Estimated by a model fitted to DFT

compound	functional	remark	work of separation [J/m²]
orthorhombic PtGe$_{2}$(101)/orthorhombic YCuS$_{2}$(100) junction	estimated r2SCAN+rVV10	this method failed a lab check: work of separation	0.83
cubic Li(110)/trigonal TiS$_{2}$(0001) junction	estimated r2SCAN+rVV10	this method failed a lab check: work of separation	2.25